Neural-network predictions for materials that may not exist (not simulated directly):

Calculations on CuAl2(110) [I4/mcm] with a TaB2(0001) [P6/mmm] overlayer with ML-r2SCAN+rVV10 yield a contact potential difference of 0.46 eV.
Calculations on Sc2PuInS5 [Cmc21] with ML-r2SCAN+rVV10 yield a B/G of 1.79.
With ML-r2SCAN+rVV10 with HSE06 band edges, we obtain for LaSF(001) [P4/nmm]/RbYS2(10-14) [R-3m] a barrier height for electrons going from RbYS2 to LaSF of -1.64 eV.
Calculations on tetragonal TiIr5Zn2 [I4/mmm, #139] with ML-r2SCAN yield an ε″ (interband, 5 eV) of 8.20.
Calculations on monoclinic KPb(BF4)3 [Cm, #8] with ML-r2SCAN shifted to the HSE06 gap yield a static electronic birefringence of 0.0057.
Calculations on orthorhombic Y2MoO6 [P212121, #19] with ML-r2SCAN yield a vm of 3.79 km s⁻¹.
Calculations on triclinic C13H8I2O5 [P-1, #2] with ML-r2SCAN + SOC yield a conduction-band spin-splitting coefficient α of 0.0000 eV Å.
With ML-r2SCAN, we obtain for SrAl2S4 [Fddd] a pressure coefficient of the band gap dE_g/dP of -26 meV/GPa.
With ML-r2SCAN+rVV10, we obtain for SrPrInS4 [Pnma] a C13 of 38 GPa.
With ML-r2SCAN, we obtain for Fe3InO6 [Pc] a mh* (DOS) of 3.90 m₀.
Calculations on monoclinic CsTlZn3Pt4 [C2/m, #12] with ML-r2SCAN (remark: probably metallic, and in good metals electrons carry most of the heat) yield a minimum lattice thermal conductivity of 0.398 W/(m·K).
With ML-r2SCAN shifted to the HSE06 gap, we obtain for Th(SO3)2 [P21/c] a static index of refraction (electronic only) of 1.79.
Calculations on tetragonal Sn4YTe5 [I4/mmm, #139] with ML-r2SCAN+rVV10 yield a formation energy E_f calculated with spin–orbit coupling (SOC) of -0.56 eV atom⁻¹.
Calculations on the GaAs/SiGe (Ge content 93.75%) heterojunction, coherently strained to (001)-oriented GaSb with ML-HSE06 + SOC yield a predicted bandgap of Si0.0625Ge0.9375 of 0.142 eV.
With ML-r2SCAN, we obtain for monoclinic Al8V2ZnGeMo2 [P2/m, #10] an ε″ (interband, 5 eV) of 15.1.
With ML-r2SCAN+rVV10 shifted to the HSE06 gap, we obtain for orthorhombic HgZnS2 [Pmc21, #26] a refractive index for 589 nm light polarised parallel to the c-axis of 2.77.